Estimated by a model fitted to DFT

Tl(101̄0) on top of Ca₃SiO(110) | estimated r2SCAN+rVV10 (remark: this method failed a lab check: work of separation) | work of separation 0.93 J/m2
Co₂Al₉(001) on top of NbGa₃(001) | estimated r2SCAN+rVV10 | work of separation 3.62 J/m2
Cr₃C(010) on top of La₂O₂S(0001) | estimated r2SCAN+rVV10 (remark: this method failed a lab check: work of separation) | work of separation 2.2 J/m2
Fm-3m YN(100) on F-43m ZnTe(110) | estimated r2SCAN+rVV10 | work of separation 0.5 J/m2
TaTe₂(201̄) on top of YOF(0001) | estimated r2SCAN+rVV10 (remark: this method failed a lab check: work of separation) | work of separation 0.35 J/m2
CrB(010) on top of CsAu(110) | estimated r2SCAN+rVV10 (remark: this method failed a lab check: work of separation) | work of separation 1.26 J/m2
WTe₂(001) on top of Cs₂GeF₆(111) | estimated r2SCAN+rVV10 (remark: this method failed a lab check: work of separation) | work of separation 0.19 J/m2
Pnma CaTiO3(100) on Fdd2 Au2O3(010) | estimated r2SCAN+rVV10 | work of separation 2.18 J/m2
ZrS(001) on top of LaGa₂(0001) | estimated r2SCAN+rVV10 | work of separation 1.56 J/m2
Cd(0001) deposited on C49-type TiSi₂(001) | estimated r2SCAN+rVV10 (remark: this method has passed no lab check, and failed one on pairs that react) | work of separation 1.29 J/m2
VP(101̄0) on top of Ti₅Al₂C₃(0001) | estimated r2SCAN+rVV10 | work of separation 3.78 J/m2
ZrS(001) on top of TiGa₃(112) | estimated r2SCAN+rVV10 | work of separation 1.61 J/m2
HgCdTe₂(100) [zincblende (110)] on top of zinc-blende BN(110) | estimated r2SCAN+rVV10 | work of separation 0.27 J/m2
PtTe(0001) on top of Ni(111) | estimated r2SCAN+rVV10 | work of separation 2.06 J/m2
CuAl(001) on top of CaHBr(001) | estimated r2SCAN+rVV10 (remark: this method failed a lab check: work of separation) | work of separation 0.36 J/m2
ThP(100) on top of Y₃Ge₅(010) | estimated r2SCAN+rVV10 | work of separation 1.22 J/m2
P63/mmc Lu(0001) on P42/mnm MgH2(101) | estimated r2SCAN+rVV10 (remark: this method failed a lab check: work of separation) | work of separation 1.85 J/m2
Gd₃BiO₃(100) on top of BaZnOS(010) | estimated r2SCAN+rVV10 | work of separation 0.97 J/m2
TbZn(100) on top of rock-salt NbN(100) | estimated r2SCAN+rVV10 | work of separation 2.61 J/m2
AlGaN₂(110) [wurtzite (10-10)] on top of CaF₂(111) | estimated r2SCAN+rVV10 | work of separation 1.16 J/m2
NbAs₂(001) on top of NbP(001) | estimated r2SCAN+rVV10 | work of separation 4.11 J/m2
YZn(100) on top of FePt(001) | estimated r2SCAN+rVV10 | work of separation 3.79 J/m2
W₅Si₃(100) on top of CaSe(100) | estimated r2SCAN+rVV10 (remark: this method failed a lab check: work of separation) | work of separation 1.23 J/m2
Mg₂Si(111) on top of KTaO₃(110) | estimated r2SCAN+rVV10 | work of separation 1.24 J/m2